compound & space group & theory & electron effective mass including polaronic renormalisation [m₀] \\
\hline
monoclinic HgLa2O4 & C2/m & ML-r²SCAN & 2.70 \\
rhombohedral O16PbTiZr6 & R-3m & ML-r²SCAN+rVV10 and r²SCAN & 2.84 \\
trigonal K2O4SiSr & P3121 & ML-r²SCAN & 1.04 \\
BiCoSO6 & P-31c & ML-r²SCAN+U & 2.42 \\
CaGaSbO5 & C2/c & ML-r²SCAN & 0.53 \\
CsCoRhSe3 & P21/m & ML-r²SCAN & 1.78 \\
monoclinic Br5CaRh & P21/c & ML-r²SCAN & 2.84 \\
In3BiTe6 & Pna21 & ML-r²SCAN+rVV10 and r²SCAN & 0.43 \\
orthorhombic CdF4Ra & Cmc21 & ML-r²SCAN & 1.43 \\
monoclinic In6La2S13TeU2 & Cm & ML-r²SCAN+rVV10 and r²SCAN & 3.09 \\
CdSc2S4 & Pnma & ML-r²SCAN & 1.24 \\
tetragonal Br5Cs3Zn & I4/mcm & ML-r²SCAN+rVV10 and r²SCAN & 0.81 \\
monoclinic BaF5Ga & C2/c & ML-r²SCAN & 1.93 \\
monoclinic N6P3Ti & P21/c & ML-r²SCAN & 3.17 \\
orthorhombic AlS6Y3 & Cmc21 & ML-r²SCAN+rVV10 and r²SCAN & 1.40 \\
monoclinic CaO8SnV2 & C2/c & ML-r²SCAN & 10.9 \\
AuPS4 & P-1 & ML-r²SCAN+rVV10 and r²SCAN & 0.98 \\
monoclinic Er2HgO4 & C2/m & ML-r²SCAN & 2.28 \\
tetragonal AlAs7Ba5Mg4 & P42/m & ML-r²SCAN+rVV10 and r²SCAN & 0.62 \\
Ba2PrTaO6 & C2/m & ML-r²SCAN & 1.33 \\
triclinic C20H10Cl6O2 & P-1 & ML-r²SCAN+rVV10 and r²SCAN & 5.5 \\
triclinic ordered InSe0.5S2.5 & P1 & ML-r²SCAN+rVV10 and r²SCAN & 1.75 \\
Cu2ZnSeS4 & Pmn21 & ML-r²SCAN & 0.59 \\
MgSe & P63mc & ML-r²SCAN+rVV10 and r²SCAN & 0.240 \\